Predictions of a model fitted to DFT for real and hypothetical materials (not calculations).

- Li2BiSbO6 (R3): ML-r2SCAN meta-GGA cohesive energy per atom 4.11 eV atom⁻¹
- Mn6Al5V4In10Sb21P14 (P-1): ML-r2SCAN meta-GGA cohesive energy per atom 3.31 eV atom⁻¹
- HfMn3Ga8Ni4 (P4/mmm): ML-r2SCAN meta-GGA cohesive energy per atom 3.91 eV atom⁻¹
- CsAgHfSe2S (Cmcm): ML-r2SCAN meta-GGA cohesive energy per atom 4.27 eV atom⁻¹
- Ti3VPt2N5 (R3m): ML-r2SCAN meta-GGA cohesive energy per atom 6.15 eV atom⁻¹
- Y2Cu7Al3 (I4/mmm): ML-r2SCAN meta-GGA cohesive energy per atom 4.21 eV atom⁻¹
- LuHf2ZrN5 (Cm): ML-r2SCAN meta-GGA cohesive energy per atom 7.11 eV atom⁻¹
- BaNiGe2 (Cmcm): ML-r2SCAN meta-GGA cohesive energy per atom 4.10 eV atom⁻¹
- Ta2CrTe18Pb3 (C2/m): ML-r2SCAN+rVV10 cohesive energy per atom 3.27 eV atom⁻¹
- HfInPtAu2 (P4/mmm): ML-r2SCAN meta-GGA cohesive energy per atom 4.77 eV atom⁻¹
- CaTa6Zn2C6 (Pnnm): ML-r2SCAN meta-GGA cohesive energy per atom 7.08 eV atom⁻¹
- Ta4ZnMo2Sn (P-6m2): ML-r2SCAN meta-GGA cohesive energy per atom 6.03 eV atom⁻¹
- Y2AlGeO6 (C2/m): ML-r2SCAN meta-GGA cohesive energy per atom 6.38 eV atom⁻¹
- Ta4TcAu2 (I4/mmm): ML-r2SCAN meta-GGA cohesive energy per atom 6.60 eV atom⁻¹
- ordered Sc3In1.5Al0.5 (P2_1/m): ML-r2SCAN meta-GGA cohesive energy per atom 3.92 eV atom⁻¹
- Ru3Hf (P6_3/mmc): ML-r2SCAN meta-GGA cohesive energy per atom 6.61 eV atom⁻¹